Surrogate-model predictions

gallium(III) phosphide, Sn_i diffusion, q = +2
functional: ML-predicted HSE06 hybrid DFT
migration barrier: 1.26 eV